Estimates for ideal, clean interfaces

crystal & theory & work of separation per unit area [J/m2] \\
\hline
Fm-3m Ca(111) on Pm-3m Pd3Sn(111) & surrogate r²SCAN+rVV10 & 2.5 \\